These calculated values have been blurred a little, so none is exact.

At the approximate HSE06 level, the migration energy barrier Em parallel to the (0 0 1) plane for tantalum interstitial migration in wurtzite zinc monoxide (P63mc, charge state +5) (remark: In r2SCAN a form with the displaced host atom further from the guest, or the host further rearranged, lies up to 0.8 eV below the lowest compact form) is about 1.5 eV.
In approximate HSE06, the migration barrier for 3D percolation associated with nitrogen interstitial migration in cuprite red copper oxide (Pn-3m, charge state +1, unpaired electrons: 2) is 1.00 eV.
Applied to C migration by the interstitial mechanism in NiSi2 (Fm-3m, fluorite-type), approximate r²SCAN gives the migration barrier for 3D percolation as 0.10 eV.
For the migration barrier for 3D percolation for antimony interstitial migration in zinc-blende aluminium arsenide (F-43m, charge state +1), the approximate r²SCAN value is 1.59 eV.
Turning to sulfur interstitial migration in corundum aluminum(III) oxide (R-3c, charge state -2), the approximate HSE06 migration barrier for 3D percolation amounts to 2.13 eV.
Using approximate r²SCAN, we find that the migration energy along [0 0 1] for F migration by the interstitial mechanism in SnO2 (P42/mnm, rutile, charge -1) is about 0.2 eV.
For arsenic interstitial migration in α-quartz germanium(IV) oxide (P3121, charge state -1), approximate r²SCAN gives the energy barrier for migration in at least the [0 0 1] direction as about 1.71 eV.
At the approximate r²SCAN level, the migration barrier for 3D percolation for Pd migration by the vacancy mechanism in Ta (Im-3m, bcc, on Ta's site, paired with a vacancy of Ta) is about 1.63 eV.
For reference, the approximate HSE06 migration barrier for 3D percolation for bromine interstitial migration in zinc-blende ZnSe (F-43m, charge state +1) is about 0.6 eV.
Question: For Au migration by the interstitial mechanism in Sc2O3 (Ia-3, bixbyite, charge -1) (remark: In r2SCAN a form with the displaced host atom further from the guest, or the host further rearranged, lies up to 0.8 eV below the lowest compact form), what is the migration barrier for 3D percolation in approximate HSE06? Answer: about 1.06 eV.
For reference, the approximate r²SCAN migration energy barrier Em parallel to the (0 1 0) plane for antimony interstitial migration in ordered ferroelectric hafnium zirconate (Pc, charge state +5) (remark: The r2SCAN search in the smaller supercell gave a path whose top lies 0.3 eV above this path's highest saddle in that same cell; In r2SCAN the search met a form with two or more host atoms on other elements' sites, 2.4 eV under the path's top) is 2.17 eV.
Modelling gallium interstitial migration in tetragonal strontium titanium trioxide (I4/mcm, charge state +3) with approximate r²SCAN, one finds that the migration barrier for 3D percolation is about 0.76 eV.
The approximate r²SCAN number for the migration barrier for 3D percolation of iron interstitial migration in zinc-blende gallium(III) antimonide (F-43m, charge state +1, unpaired electrons: 3) (remark: The search reached its limit of time before it had tried every likely hop, so a lower path is likelier than usual; The lowest form's or the saddle's largest moves, in the smaller cell and then in HSE06, add up to over 0.8 Å, so HSE06's value is less sure) is 0.28 eV.
When Cu migration by the interstitial mechanism in SiC (P63mc, 4H, charge +1) is treated with approximate HSE06, the migration barrier for 3D percolation is 1.4 eV.
Next is molybdenum interstitial migration in rutile germanium(IV) oxide (P42/mnm, charge state +2, unpaired electrons: 2), where approximate HSE06 puts the migration energy along [0 0 1] at 1.8 eV.
Here the migration energy along [0 1 0] for Ta migration by the interstitial mechanism in YF3 (Pnma, orthorhombic, charge +5) (remark: The lowest form's or the saddle's largest moves, in the smaller cell and then in HSE06, add up to over 0.8 Å, so HSE06's value is less sure) is given by approximate HSE06 as 1.68 eV.
If you need the migration barrier for 3D percolation for hydrogen interstitial migration in cuprite red copper oxide (Pn-3m, charge state +1), approximate r²SCAN gives 0.7 eV.
